Estimates for ideal, clean interfaces

orthorhombic PrScO3(100) with a cubic SrMg(100) overlayer by ML-r2SCAN+rVV10 (remark: this method failed a lab check: work of separation) -> ideal work of separation 1.18 J/m²
ilmenite-type CaSnO3(10-14) with a cubic BaO(100) overlayer by ML-r2SCAN+rVV10 -> ideal work of separation 0.75 J/m²
tetragonal SrWO4(001) with a tetragonal ZnSnP2(100) overlayer by ML-r2SCAN+rVV10 -> ideal work of separation 0.44 J/m²
tetragonal InPS4(100) with a tetragonal Sr2Nb5O9(001) overlayer by ML-r2SCAN+rVV10 (remark: this method failed a lab check: work of separation) -> ideal work of separation 1.15 J/m²
rhombohedral NaHF2(11-20) with an orthorhombic GeSe(001) overlayer by ML-r2SCAN+rVV10 -> ideal work of separation 0.24 J/m²
cubic MgS(100) with a body-centered cubic K(110) overlayer by ML-r2SCAN+rVV10 (remark: this method failed a lab check: work of separation) -> ideal work of separation 0.4 J/m²
hexagonal Ta2AlC(0001) with a hexagonal NbN(10-11) overlayer by ML-r2SCAN+rVV10 -> ideal work of separation 4.62 J/m²
orthorhombic LaRhO3(110) with a monoclinic Pd5B2(100) overlayer by ML-r2SCAN+rVV10 (remark: this method failed a lab check: work of separation) -> ideal work of separation 2.39 J/m²
MAX-phase Ti2GaN(0001) with a monoclinic NbAs2(10-1) overlayer by ML-r2SCAN+rVV10 -> ideal work of separation 3.4 J/m²
cubic LiCl(100) with a rhombohedral Sb2TeSe2(0001) overlayer by ML-r2SCAN+rVV10 -> ideal work of separation 0.25 J/m²
P63/mmc GaS(0001) on Fd-3m MgRh2O4(111) by ML-r2SCAN+rVV10 -> ideal work of separation 0.88 J/m²
P63/mcm Zr5Si3(0001) on P63/mmc V2AlC(0001) by ML-r2SCAN+rVV10 -> ideal work of separation 4.55 J/m²
tetragonal Cr5B3(101) with a cubic Laves phase NdPt2(100) overlayer by ML-r2SCAN+rVV10 -> ideal work of separation 4.18 J/m²
orthorhombic HfSi2(001) with a tetragonal HfH2(101) overlayer by ML-r2SCAN+rVV10 -> ideal work of separation 2.41 J/m²
R-3m SmSI(0001) on P63/mmc YSF(0001) by ML-r2SCAN+rVV10 -> ideal work of separation 0.25 J/m²
P42/mnm CrO2(110) on Cmcm YSi(111) by ML-r2SCAN+rVV10 -> ideal work of separation 2.98 J/m²
monoclinic SrBiO3(10-1) with a fcc Cu(110) overlayer by ML-r2SCAN+rVV10 (remark: this method failed a lab check: work of separation) -> ideal work of separation 2.1 J/m²
face-centered cubic Ag(110) with a monoclinic TaAs2(10-1) overlayer by ML-r2SCAN+rVV10 -> ideal work of separation 1.43 J/m²
orthorhombic SrGd2O4(001) with a Fe2P-type Pd2Si(10-10) overlayer by ML-r2SCAN+rVV10 (remark: this method failed a lab check: work of separation) -> ideal work of separation 1.46 J/m²
TiAl3-type NbGa3(001) with a hexagonal Zr5Ge3(10-10) overlayer by ML-r2SCAN+rVV10 -> ideal work of separation 3.55 J/m²
Sc(0001) on Y2SiO5(001) by ML-r2SCAN+rVV10 (remark: this method failed a lab check: a work of adhesion's change between two substrates) -> ideal work of separation 1.64 J/m²
trigonal IrGe4(0001) with a cubic PtAl(111) overlayer by ML-r2SCAN+rVV10 -> ideal work of separation 2.9 J/m²
monoclinic MgWO4(010) with a cubic RuAl(100) overlayer by ML-r2SCAN+rVV10 (remark: this method failed a lab check: work of separation) -> ideal work of separation 1.32 J/m²
P6/mmm LaGa2(10-12) on P6/mmm NdGa2(10-12) by ML-r2SCAN+rVV10 -> ideal work of separation 3.01 J/m²
cubic Ca(100) with a TiAl3-type NbGa3(101) overlayer by ML-r2SCAN+rVV10 -> ideal work of separation 2.19 J/m²
tetragonal LaCuOSe(100) with a cubic Nb3Pt(110) overlayer by ML-r2SCAN+rVV10 (remark: this method failed a lab check: work of separation) -> ideal work of separation 2.45 J/m²
cubic C(111) with a B35 CoSn(0001) overlayer by ML-r2SCAN+rVV10 (remark: this method failed a lab check: work of separation) -> ideal work of separation 5.04 J/m²
trigonal SiO2(01-11) with a tetragonal Fe2B(101) overlayer by ML-r2SCAN+rVV10 (remark: this method failed a lab check: work of separation) -> ideal work of separation 1.61 J/m²
CaCu5-type YCo5(11-21) with a cubic TaN(100) overlayer by ML-r2SCAN+rVV10 -> ideal work of separation 3.25 J/m²
cubic ZrN(100) with a hexagonal YCu5(10-10) overlayer by ML-r2SCAN+rVV10 -> ideal work of separation 2.36 J/m²
tetragonal WB(112) with a tetragonal TiAl(110) overlayer by ML-r2SCAN+rVV10 -> ideal work of separation 4.09 J/m²
cubic ScAl3(111) with a hexagonal Ti(0001) overlayer by ML-r2SCAN+rVV10 -> ideal work of separation 3.8 J/m²